{"compound": "NaAlGa3Sb3Te5", "space_group": "Aem2", "method": "ML-HSE06+D3", "predicted band gap [eV]": 1.01}
{"compound": "CuFe₄Sc₂Hf₂CsSe₁₂", "space_group": "P-1", "method": "ML-DD-r2SCANH with spin-orbit coupling", "predicted band gap [eV]": 1.33}
{"compound": "Cu₃Si₂GeO₉", "space_group": "P4/m", "method": "ML-HSE", "predicted band gap [eV]": 4.09}
{"compound": "Ti3V6In3Bi3Sb2", "space_group": "Amm2", "method": "ML-HSE", "predicted band gap [eV]": 0.00}
{"compound": "Pd₂NO₄F", "space_group": "C2/c", "method": "ML-HSE", "predicted band gap [eV]": 1.69}
{"compound": "Sm₃O₇As", "space_group": "C2/m", "method": "ML-HSE", "remark": "4f levels left out", "predicted band gap [eV]": 5.18}
{"compound": "Zn₂BiAsO₆", "space_group": "R3", "method": "ML-HSE", "predicted band gap [eV]": 3.64}
{"compound": "Cu2Zn2O3", "space_group": "I41/amd", "method": "ML-HSE", "predicted band gap [eV]": 1.93}